## Rb2CrCl5·H2O (Pnma)
ML-r2SCAN+U results
m_h: 7.9 m_0

## TaHfP2 (P2/m)
ML-r²SCAN results
plasma frequency: 4.17 eV

## Zn2GeO5 (Imm2)
ML-r²SCAN results
static dielectric constant κ: 6.18

## IrSi on an InAs(110) substrate
ML-r²SCAN results
interface energy per unit area: 1.25 J/m²